Y4AuB2S (space group P-6m2) by ML-r2SCAN meta-GGA → ρλ product along the best axis 23.0 ×10⁻¹⁶ Ω m²
La4AlSe2S (space group Imma) by ML-r2SCAN+rVV10 → ρλ product along the best axis 26.1 ×10⁻¹⁶ Ω m²
Ca2MgScS4 (calcium magnesium scandium sulfide) (space group P2/m) by ML-r2SCAN meta-GGA → ρλ product along the best axis 21.3 ×10⁻¹⁶ Ω m²
ordered Ir3SiTe0.5Se1.5 (space group C2/m) by ML-r2SCAN+rVV10 → ρλ product along the best axis 16.0 ×10⁻¹⁶ Ω m²
intermetallic Pd5ScAu6 (space group Immm) by ML-r2SCAN meta-GGA → ρλ product along the best axis 12.2 ×10⁻¹⁶ Ω m²
Ba5Ga5As (barium gallium arsenide) (space group P-6m2) by ML-r2SCAN meta-GGA → ρλ product along the best axis 78 ×10⁻¹⁶ Ω m²
Ti10NiBiSb4 (titanium nickel bismuth antimonide) (space group I422) by ML-r2SCAN meta-GGA → ρλ product along the best axis 15.7 ×10⁻¹⁶ Ω m²
Y4Ga5GeAsRh2 (space group P4/nmm) by ML-r2SCAN meta-GGA → ρλ product along the best axis 17.8 ×10⁻¹⁶ Ω m²
Ba4MgBe10Pd4 (space group P-4m2) by ML-r2SCAN meta-GGA → ρλ product along the best axis 17.2 ×10⁻¹⁶ Ω m²
Mo2N2Se (space group I4/mcm) by ML-r2SCAN meta-GGA → ρλ product along the best axis 18.0 ×10⁻¹⁶ Ω m²
intermetallic La9Ir4Al5 (space group I4/mmm) by ML-r2SCAN meta-GGA → ρλ product along the best axis 27.0 ×10⁻¹⁶ Ω m²
Ta2GeSe (space group R-3m) by ML-r2SCAN meta-GGA → ρλ product along the best axis 18.7 ×10⁻¹⁶ Ω m²
Fe6NiGe (iron nickel germanide) (space group C2/m) by ML-r2SCAN meta-GGA → ρλ product along the best axis 9.4 ×10⁻¹⁶ Ω m²
Ti2Au3ZnSi4 (titanium gold zinc silicide) (space group P-4m2) by ML-r2SCAN+rVV10 → ρλ product along the best axis 22.7 ×10⁻¹⁶ Ω m²
intermetallic SrNi3Ir4 (space group P4/mmm) by ML-r2SCAN meta-GGA → ρλ product along the best axis 9.3 ×10⁻¹⁶ Ω m²
intermetallic Ag3Zn7Al2 (space group P2/m) by ML-r2SCAN meta-GGA → ρλ product along the best axis 11.6 ×10⁻¹⁶ Ω m²
YMg2ZnCr3Mo4 (space group Cm) by ML-r2SCAN meta-GGA → ρλ product along the best axis 19.9 ×10⁻¹⁶ Ω m²
Pb3TeSe8 (space group R-3m) by ML-r2SCAN+rVV10 → ρλ product along the best axis 213 ×10⁻¹⁶ Ω m²
NbPt2Si2 (space group P4/nmm) by ML-r2SCAN meta-GGA → ρλ product along the best axis 22.4 ×10⁻¹⁶ Ω m²
ordered ZrSn0.5Ge0.5 (space group P21/m) by ML-r2SCAN meta-GGA → ρλ product along the best axis 35.8 ×10⁻¹⁶ Ω m²
U2FeSi (uranium iron silicide) (space group Amm2) by ML-r2SCAN meta-GGA → ρλ product along the best axis 14.8 ×10⁻¹⁶ Ω m²
intermetallic VIrPt (space group Pmmn) by ML-r2SCAN meta-GGA → ρλ product along the best axis 7.1 ×10⁻¹⁶ Ω m²
BaCu4Ge2 (space group Cmmm) by ML-r2SCAN meta-GGA → ρλ product along the best axis 11.1 ×10⁻¹⁶ Ω m²
intermetallic Zr2Pd4AgAl (space group P-3m1) by ML-r2SCAN meta-GGA → ρλ product along the best axis 11.0 ×10⁻¹⁶ Ω m²
Ta2GeB (space group P63/mmc) by ML-r2SCAN meta-GGA → ρλ product along the best axis 11.3 ×10⁻¹⁶ Ω m²
intermetallic La2SnPt2In3 (space group Amm2) by ML-r2SCAN meta-GGA → ρλ product along the best axis 17.6 ×10⁻¹⁶ Ω m²
intermetallic Nb2CuPd6 (space group C2/m) by ML-r2SCAN meta-GGA → ρλ product along the best axis 15.0 ×10⁻¹⁶ Ω m²
La9Y3MgCoRh2 (space group Cm) by ML-r2SCAN meta-GGA → ρλ product along the best axis 29.0 ×10⁻¹⁶ Ω m²
intermetallic Zr3AuAl3 (space group Cmcm) by ML-r2SCAN meta-GGA → ρλ product along the best axis 11.1 ×10⁻¹⁶ Ω m²
LaPt2In5 (space group Immm) by ML-r2SCAN meta-GGA → ρλ product along the best axis 16.2 ×10⁻¹⁶ Ω m²
Ca2As3Ge4 (space group P21/c) by ML-r2SCAN meta-GGA → ρλ product along the best axis 33.1 ×10⁻¹⁶ Ω m²
Ni9Te2Sb (space group P4/mmm) by ML-r2SCAN meta-GGA → ρλ product along the best axis 9.6 ×10⁻¹⁶ Ω m²